ScSbS glass (atomic ratio Sc:Sb:S = 3:70:27); ML-r2SCAN+rVV10 (remark: a learned potential made the glass); Young's modulus (Y): 29.5 GPa
orthorhombic Y4C5(100) on top of cubic TiNiSn(110); ML-r2SCAN+rVV10 (remark: this method failed a lab check); work of separation per unit area: 2.15 J m-2
F-43m GaAs(110) on Fd-3m Co3O4(110), fit 2; ML-r2SCAN+rVV10 with HSE06 band edges; VBM of GaAs relative to Co3O4: 1.58 eV
monoclinic C7H6Cl4N2O2 [Cc]; ML-r2SCAN+rVV10; m_h*: 9.1 m_e
trigonal Ac2O2CN2 [P-3m1]; ML-r²SCAN; ion-clamped dielectric constant: 3.73
GeTeSeS glass (atomic ratio Ge:Te:Se:S = 39:17:17:27); ML-r²SCAN (remark: a learned potential made the glass); static dielectric constant: 13.0
1L-SnSe contacted by Ni(100); ML-r2SCAN+rVV10; unrelaxed work of adhesion: 2.90 J m-2
triclinic C10H10Br4Cl2N2O2Np [P-1]; ML-r2SCAN+rVV10; enthalpy of formation: -0.49 eV per atom
IrSi in contact with diamond(100); ML-r²SCAN; specific interface energy γ_i: 3.97 J m-2
Hg0.1875Mg0.8125S0.75Te0.25/In0.1875Ga0.8125As0.875P0.125 on GaAs(001); ML-HSE06 + spin-orbit coupling (remark: this method failed a lab check); VBM of Hg0.1875Mg0.8125S0.75Te0.25 relative to In0.1875Ga0.8125As0.875P0.125: -0.90 eV
Hf2Au in contact with ZnO(0001); ML-r²SCAN; specific interface energy γ_i: -4.49 J m-2
orthorhombic CuPSe2 [Pnma]; ML-r²SCAN; modulus of rigidity: 19.1 GPa